These calculated values have been blurred a little, so none is exact

Within approximate HSE06, the Nb_Hf-V_O pair in monoclinic HfO2 is found to have a charge-neutral pair binding energy of 0.57 eV.
Within approximate HSE06, the Te_Si-H_i pair in silicon is found to have a binding energy for all-neutral constituents of 1.54 eV.
The F_O-O_i complex in HfZrO4 (Pc) (an ordered alloy) was studied in approximate HSE06 (remark: the host may rearrange around F_O–O_i(+2)), where its complex binding energy for total charge +2 equals -0.17 eV.
The H interstitial and one N atom in place of a host O atom on neighbouring sites in rutile SnO2 (P42/mnm) was studied in approximate HSE06, where its neutral complex dissociation energy equals 1.9 eV.
Within approximate HSE06, the H_i-O_i complex in α-quartz SiO2 (P3221) is found to have a binding energy (attraction positive) for H_i(+1) + O_i(-1) → H_i–O_i(0) of 2.4 eV.
The O monovacancy directly beside Hf substituting for Ge in alpha-quartz GeO2 (P3121) was studied in approximate HSE06, where its binding energy of the complex formed via Hf_Ge(0) + v_O(+2) → Hf_Ge–v_O(+2) equals 1 eV.
Al on Si's site next to Al on Si's site in 3C-SiC was studied in approximate HSE06 (remark: Al_Si(0) may not be converged), where its binding energy when E_F lies at the valence band's top equals -0.15 eV.
Within approximate HSE06, Si replacing a Zr atom paired with substitutional Si on the Zr sublattice in monoclinic ZrO2 is found to have a binding energy (positive if they attract) (between neutral defects) of 0.6 eV.
A Ca_Al substitution next to Ti substituting for Al in α-Al2O3 was studied in approximate HSE06, where its pair binding energy at total charge 0 equals 0.94 eV.
The Re_W-V_W pair in 2H-WSe2 was studied in approximate HSE06 (remark: the donor level of Re_W is probably too deep), where its E_B (neutral) equals 0.96 eV.
The Cu_Ga-Li_i complex in zinc-blende GaAs (F-43m) was studied in approximate HSE06, where its complex binding energy with E_F at the valence band's top equals 0.33 eV.
Within approximate HSE06, the H_i-H_i pair in germanium is found to have a binding energy of the 0 complex of 2.02 eV.
The H_i defect in the first coordination shell of an interstitial H atom in zinc-blende InP was studied in approximate HSE06, where its binding energy for E_F pinned at the conduction band's bottom equals 1.94 eV.
N on the C site next to Sn replacing a C atom in C (Fd-3m) was studied in approximate HSE06, where its binding energy for N_C(0) + Sn_C(0) → N_C–Sn_C(0) equals 1.65 eV.
In replacing a Ga atom paired with N at an O site in monoclinic Ga2O3 was studied in approximate HSE06 (remark: In_Ga–N_O(+4) can rearrange into a lower defect; In_Ga–N_O(+4) has rearranged away from the named sites; In_Ga–N_O(+4) may not be converged; the host may rearrange around In_Ga–N_O(+4)), where its binding energy of the complex formed via In_Ga(0) + N_O(+4) → In_Ga–N_O(+4) equals -1.5 eV.
A complex of Al replacing a Mg atom and a Ti_Mg substitution in rock-salt MgO was studied in approximate HSE06, where its complex binding energy for total charge +1 equals 0.5 eV.
A vacant In site paired with one Si atom in place of a host Ga atom at nearest-neighbour distance in CuAu-I ordered InGaAs2 (P-4m2) (an ordered alloy) was studied in approximate HSE06 (remark: Si_Ga–v_In(-1) can rearrange into a lower defect; Si_Ga–v_In can rearrange into a lower defect; v_In can rearrange into a lower defect), where its Fermi-level-dependent binding energy at mid-gap equals 0.53 eV.
Within approximate HSE06, F at an interstitial site directly beside the F_i defect in InGaZnO4 (P2/m) (an ordered alloy) (remark: F_i can rearrange into a lower defect) is found to have a binding energy of the complex formed via F_i(0) + F_i(0) → F_i–F_i(0) of 2.74 eV.
Within approximate HSE06, a complex of As at a N site and O substituting for N in wurtzite GaN is found to have a binding energy (positive if they attract) (As_N(0) + O_N(+1) → As_N–O_N(+1)) of 0.17 eV.
A complex of a vacancy on the Ge sublattice and a single Sb atom replacing Si at nearest-neighbour separation in zinc-blende SiGe (F-43m) (an ordered alloy) was studied in approximate HSE06 (remark: Sb_Si–v_Ge(0) can rearrange into a lower defect; Sb_Si–v_Ge can rearrange into a lower defect; v_Ge(0) can rearrange into a lower defect), where its binding energy, neutral complex from neutral partners equals 1.98 eV.
Within approximate HSE06, the Mg_Al-V_Al pair in wurtzite AlN (remark: Mg_Al–v_Al(-4) may not be converged; Mg_Al–v_Al can rearrange into a lower defect; v_Al can rearrange into a lower defect) is found to have a complex binding energy for total charge -4 of -1.19 eV.
Within approximate HSE06, the P_Si substitutional defect paired with a single F atom replacing O at nearest-neighbour distance in zircon (ZrSiO4) (remark: some electrons of F_O–P_Si(-4) may be the host's own; the host may rearrange around F_O(-1); some electrons of P_Si(-3) may be the host's own) is found to have a stabilization energy of the pair in F_O(-1) + P_Si(-3) → F_O–P_Si(-4) of 1.69 eV.
The N vacancy next to the H interstitial in β-Si3N4 was studied in approximate HSE06 (remark: the host may rearrange around v_N–H_i(0)), where its binding energy, neutral complex from neutral partners equals 3.46 eV.
Within approximate HSE06, F on S's site next to O on S's site in molybdenite (MoS2) (P63/mmc) is found to have a neutral binding energy of 0.13 eV.